Predictions of a model fitted to DFT for known or invented materials (not simulated directly)

[ML-DFT-r2SCAN] Li3MoO4(0 0 1) surface (I-42m, no. 121): specific surface energy = 0.68 J/m^2
[ML-DFT (LDA)] Rh3SnGe2(20-21) surface (P6/mmm, no. 191): specific surface energy = 1.62 J/m^2
[ML-r2SCAN+U] NiAsO3(2-1-11) surface (P-31m, no. 162): specific surface energy = 0.85 J/m^2
[ML-DFT-r2SCAN] Ca11In6Zn4 (Cmmm), (111) surface: specific surface energy = 0.73 J/m^2
[ML-DFT-r2SCAN] Ca2Mg3O5(0 0 1) surface (Immm, no. 71): specific surface energy = 0.95 J/m^2
[ML-DFT-r2SCAN] Mn2Si(10-10) surface (P-62m, no. 189): specific surface energy = 1.97 J/m^2
[ML-DFT-r2SCAN] Re5GeAs2(1 0 1) surface (I4/mcm, no. 140): specific surface energy = 1.12 J/m^2
[ML-r2SCAN+rVV10] CaAgBiS3(1 0 0) surface (P2_1/m, no. 11): specific surface energy = 0.54 J/m^2
[ML-r2SCAN+rVV10] Ni2ZnAsN(1 0 1) surface (P4/mmm, no. 123): specific surface energy = 0.90 J/m^2
[ML-DFT-r2SCAN] MgLa5N6 (C2/m), (131) surface: specific surface energy = 0.62 J/m^2
[ML-DFT-r2SCAN] Sc3AsS2(10-11) surface (R-3m, no. 166): specific surface energy = 1.15 J/m^2
[ML-r2SCAN+rVV10] Ta2Mo4Se3 (I4/m), (310) surface: specific surface energy = 1.04 J/m^2
[ML-DFT-r2SCAN] Ba2La3As4Pd10O6(1 1 0) surface (P1, no. 1): specific surface energy = 0.87 J/m^2
[ML-r2SCAN+rVV10] Li2HfTe3(1 0 -1) surface (C2/m, no. 12): specific surface energy = 0.42 J/m^2
[ML-DFT-r2SCAN] Fr2LiScF6(1 1 0) surface (Fm-3m, no. 225): specific surface energy = 0.31 J/m^2
[ML-DFT-r2SCAN] Zr2CoSb2(1 1 0) surface (F-43m, no. 216): specific surface energy = 1.08 J/m^2
[ML-r2SCAN+rVV10] Zn8Hg3Sn4ReSe16(1 1 -1) surface (P1, no. 1): specific surface energy = 0.42 J/m^2
[ML-r2SCAN+rVV10] ordered Sn0.25Ge0.75S(10-11) surface (R3m, no. 160): specific surface energy = 0.37 J/m^2
[ML-DFT-r2SCAN] BaAcTcN4 (P21/m), (001) surface: specific surface energy = 0.52 J/m^2
[ML-DFT-r2SCAN] Ta3Si2(1 1 1) surface (P4/mbm, no. 127): specific surface energy = 2.27 J/m^2
[ML-DFT-r2SCAN] Cu3AgPd3Au (Cmmm), (230) surface: specific surface energy = 1.38 J/m^2
[ML-DFT-r2SCAN] ZrAl(3 1 1) surface (Fm-3m, no. 225): specific surface energy = 1.50 J/m^2
[ML-DFT-PBEsol] YSc2MgZn4(10-11) surface (R-3m, no. 166): specific surface energy = 1.41 J/m^2
[ML-r2SCAN+rVV10] Cs5KIn2Sb2As2 (Cm), (100) surface: specific surface energy = 0.23 J/m^2